formula  symmetry  functional  static k value
orthorhombic Ca2Sn  -  ML-DFT (r2SCAN)  24.2
Na3PO4  Pmn21  ML-DFT (r2SCAN)  4.82